Surrogate-model predictions

- wurtzite GaN (P63mc), Cl replacing a N atom next to a N interstitial: surrogate HSE06 binding energy, neutral complex from neutral partners 1.92 eV
- zinc-blende GaAs, vacancy on the As sublattice and F substituting for As side by side: surrogate HSE06 binding energy, neutral complex from neutral partners 1.31 eV
- tetragonal GeO2, Al_Ge-La_Ge pair: estimated HSE06 binding energy for Al_Ge(-1) + La_Ge(-1) → Al_Ge–La_Ge(-2) -0.35 eV
- 3C-GaP, Ge_Ga-Zn_Ga pair: estimated HSE06 binding energy (positive if they attract) (Ge_Ga(+1) + Zn_Ga(-1) → Ge_Ga–Zn_Ga(0)) 0.36 eV
- wurtzite AlN, Ag on Al's site next to interstitial Al: ML-estimated HSE06 charge-conserving binding energy for Ag_Al(-2) + Al_i(+3) → Ag_Al–Al_i(+1) 4.19 eV
- monoclinic HfO2, N interstitial in the first coordination shell of substitutional P on the O site: ML-estimated HSE06 binding energy (positive if they attract) (P_O(-1) + N_i(+1) → P_O–N_i(0)) 2.05 eV
- monoclinic ZrO2, Cu atom at an interstitial site beside a Li atom occupying a Zr site: ML-predicted HSE06 stabilization energy of the pair in Li_Zr(-3) + Cu_i(+1) → Li_Zr–Cu_i(-2) 1.66 eV
- 2H-WSe2, nearest-neighbour configuration of the In-on-W substitution and the Al-on-W substitution: ML-HSE06 neutral complex dissociation energy 0.63 eV
- sapphire (Al2O3), yttrium in place of one aluminum atom beside substitutional hafnium on the aluminum sublattice: estimated HSE06 binding energy of the pair in charge state -2 0.9 eV
- 4H-SiC (P63mc), single Al atom replacing C immediately neighbouring interstitial N: surrogate HSE06 binding energy (attraction positive) for Al_C(0) + N_i(0) → Al_C–N_i(0) 1.41 eV
- HfZrO4 (Pc), complex of tellurium in place of one oxygen atom and a Ti_Hf substitution, an ordered alloy: estimated HSE06 reaction energy gain for Te_O(+2) + Ti_Hf(0) → Te_O–Ti_Hf(+2) 1.21 eV
- quartz (SiO2) (P3221), substitutional Lu on the Si site next to an extra C atom between lattice sites: estimated HSE06 binding energy of the pair in charge state -1 0.9 eV